Estimates for ideal, clean interfaces

surrogate r2SCAN+rVV10 gives NbB₂(101̄1) (P6/mmm) covered by Co₂MnSn(110) (Fm3̄m) a work of separation of 3.5 J m-2. surrogate r2SCAN+rVV10 predicts that RbSmO₂(101̄4) (R3̄m) covered by CrSi₂(101̄0) (P6₂22) has a work of separation of 1.52 J m-2. surrogate r2SCAN+rVV10 predicts that Si₂N₂O(110) (Cmc2₁) covered by PdCu₃(110) (Pm3̄m) (remark: this method failed a lab check: work of separation) has a work of separation of 1.88 J m-2. surrogate r2SCAN+rVV10 gives NbC(100) (Fm3̄m) covered by TbMg(110) (Pm3̄m) a work of separation of 2.35 J m-2. surrogate r2SCAN+rVV10 predicts that BaHfN₂(001) (P4/nmm) covered by TiN(100) (Fm3̄m) (remark: this method failed a lab check: work of separation) has a work of separation of 1.13 J m-2. surrogate r2SCAN+rVV10 gives SrS₂(001) (I4/mcm) covered by Pt₂Si(100) (I4/mmm) (remark: this method failed a lab check: work of separation) a work of separation of 1.87 J m-2. surrogate r2SCAN+rVV10 predicts that W(111) (Im3̄m) covered by Ir(111) (Fm3̄m) has a work of separation of 5.79 J m-2. surrogate r2SCAN+rVV10 predicts that Na₃P(0001) (P6₃/mmc) covered by Ni₃P(101) (I4̄) (remark: this method failed a lab check: work of separation) has a work of separation of 1.42 J m-2. surrogate r2SCAN+rVV10 gives SrTe(100) (Fm3̄m) covered by Nb(100) (Im3̄m) (remark: this method failed a lab check: work of separation) a work of separation of 1.27 J m-2. surrogate r2SCAN+rVV10 predicts that KErS₂(0001) (R3̄m) covered by PdSi(101) (Pnma) (remark: this method failed a lab check: work of separation) has a work of separation of 0.37 J m-2. surrogate r2SCAN+rVV10 predicts that LuNiSb(100) (F4̄3m) covered by Au(111) (Fm3̄m) (remark: this method failed a lab check: work of separation) has a work of separation of 2.37 J m-2. surrogate r2SCAN+rVV10 gives R-3m PtTe(0001) on Fm-3m PbTe(111) (remark: this method failed a lab check: work of separation) a work of separation of 0.4 J m-2. surrogate r2SCAN+rVV10 predicts that Ce(111) in contact with YB₆(111) (remark: this method has passed no lab check, and failed one on pairs that react) has a work of separation of 2.48 J m-2. surrogate r2SCAN+rVV10 predicts that Pm-3m VTc(100) on I41/amd YSi2(101) has a work of separation of 4.74 J m-2. surrogate r2SCAN+rVV10 gives CdTe(100) (F4̄3m) covered by AuSn₄(010) (Ccce) (remark: this method failed a lab check: work of separation) a work of separation of 0.47 J m-2. surrogate r2SCAN+rVV10 gives Li₂S(110) (Fm3̄m) covered by TaC(100) (Fm3̄m) (remark: this method failed a lab check: work of separation) a work of separation of 0.68 J m-2. surrogate r2SCAN+rVV10 gives Si₃Ge(110) (P4̄m2) [diamond structure (100)] covered by BaMoO₄(001) (I4₁/a) a work of separation of 1.26 J m-2. surrogate r2SCAN+rVV10 predicts that Fm-3m Au(110) on R-3m MoB2(10-11) has a work of separation of 3 J m-2. surrogate r2SCAN+rVV10 gives I4/mcm Mo5Ge3(100) on P21/m TiS3(10-1) (remark: this method failed a lab check: work of separation) a work of separation of 1.63 J m-2. surrogate r2SCAN+rVV10 gives LiPd(0001) (P6̄m2) covered by ScAl₃(110) (Pm3̄m) a work of separation of 3.36 J m-2. surrogate r2SCAN+rVV10 predicts that K₂Se₃(010) (Cmc2₁) covered by Cr₃C₂(001) (Pnma) (remark: this method failed a lab check: work of separation) has a work of separation of 2.82 J m-2. surrogate r2SCAN+rVV10 predicts that Ce(111) on Si2N2O(010) (sinoite structure) (remark: this method failed its lab check) has a work of separation of 2.7 J m-2. surrogate r2SCAN+rVV10 gives SiC₂N₄(110) (Pn3̄m) covered by LuS(100) (Fm3̄m) (remark: this method failed a lab check: work of separation) a work of separation of 0.73 J m-2. surrogate r2SCAN+rVV10 gives Co(0001) in contact with TiAl-terminated Ti₃AlC(111) (remark: this method has passed no lab check, and failed one on pairs that react) a work of separation of 4.65 J m-2. surrogate r2SCAN+rVV10 predicts that Pnma Ir2Si(001) on Cmcm HfGe2(010) has a work of separation of 3.73 J m-2. surrogate r2SCAN+rVV10 gives Na₂S₅(001) (Pnma) covered by Ni₃Si(100) (Pm3̄m) (remark: this method failed a lab check: work of separation) a work of separation of 2.63 J m-2. surrogate r2SCAN+rVV10 predicts that P63/mmc Os(0001) on Fddd Ag2SO4(111) (remark: this method failed a lab check: work of separation) has a work of separation of 1.52 J m-2. surrogate r2SCAN+rVV10 predicts that AgInSe₂(110) (I4̄2d) covered by CuI(110) (F4̄3m) has a work of separation of 0.67 J m-2. surrogate r2SCAN+rVV10 gives La₂O₃(011̄1) (P3̄m1) covered by NaErS₂(0001) (R3̄m) a work of separation of 0.61 J m-2. surrogate r2SCAN+rVV10 gives Fm-3m SnTe(110) on C2/m Al2O3(100) a work of separation of 0.33 J m-2. surrogate r2SCAN+rVV10 gives Im-3m Nb(111) on Cmc21 Rb2Se3(110) (remark: this method failed a lab check: work of separation) a work of separation of 2.87 J m-2. surrogate r2SCAN+rVV10 predicts that Ca₄P₂O(001) (I4/mmm) covered by BP(100) (F4̄3m) has a work of separation of 2.66 J m-2.